| Compound | Theory | Valence-band edge of CdZnTe₂ above that of ScAlN₂ [eV] |
|---|---|---|
| CdZnTe₂(100) (P4̄m2) [zincblende (110)]/ScAlN₂(110) (Pmc2₁) [wurtzite (10-10)] heterojunction | ML-r2SCAN+rVV10 with HSE06 band edges | 1.22 |